Estimates, from a fitted model

# ML-estimated static relative permittivity; ML-estimated total thermal conductivity [W/(m K)]; ML-estimated formation enthalpy [eV/atom]; ML-estimated band gap [eV]; ML-estimated Young's modulus [GPa]
Tm$_{0.15}$Cr$_{2}$Fe$_{0.85}$S$_{4}$ (Fd$\bar{3}$m, cubic) 20.5 2.5 -0.8 0.9 98
RbAlSi$_{2}$O$_{6}$ 5.8 2.8 -3.1 7.4 98
BaSiSnO$_{5}$ 11.4 2.7 -2.8 4.6 129
Sr$_{4.95}$Ba$_{0.05}$Ta$_{3}$NbO$_{15}$ 33.5 1.4 -3.3 4.2 171
Fm-3m Pb0.53Cd0.47F2 17.3 1.2 -2.4 5.8 68
Ho$_{2}$S$_{2}$O 16.4 2.6 -3.0 3.1 122
AlN$_{0.75}$As$_{0.25}$ 10.6 16 -1.2 2.7 216
Ca$_{4}$ScB$_{3}$O$_{10}$ 10.7 2.6 -3.3 6.1 124
SbO$_{2}$F 12.1 11 -1.8 3.6 132
BaNdCoS$_{4}$ 14.7 1.2 -1.8 1.5 71
Mg2As1.7P0.3O7 8.0 3.9 -2.3 5.7 139
Mo2Cu2H2O9 9.1 2.6 -1.5 2.5 73
AgBTe$_{2}$ 10.3 2.0 0.05 2.1 57
MnSm$_{2}$Se$_{4}$ (I4/mmm, tetragonal) 16.9 1.4 -1.7 1.5 62
Ba$_{2}$YNbEr$_{0.0157}$Cr$_{0.0003}$O$_{6.032}$ 42.6 3.2 -3.4 3.8 209
Rh$_{0.4}$Bi$_{0.6}$I$_{3}$ 9.1 0.44 -0.38 1.2 20.4
CePH$_{5}$NO$_{7}$ 6.7 1.6 -1.8 3.9 49.0
YCd$_{3}$(OH)$_{6}$Cl$_{3}$ (P$\bar{3}$m1, trigonal) 10.0 1.6 -1.6 4.5 54
Cs$_{0.1}$K$_{0.9}$Cl 4.87 3.1 -2.3 8.3 22.2
Nd2GaCoO6 19.4 3.3 -2.8 2.1 208
LaHSe 17.1 3.1 -1.7 2.2 109
NaAl$_{11}$S$_{17}$ 10.7 2.5 -1.4 3.7 69
Ba$_{7}$Mg$_{3}$Ti$_{6}$B$_{2}$O$_{25}$ 20.3 1.5 -3.3 3.7 136
Sr2Al2ZnO6 10.7 2.3 -3.1 5.7 133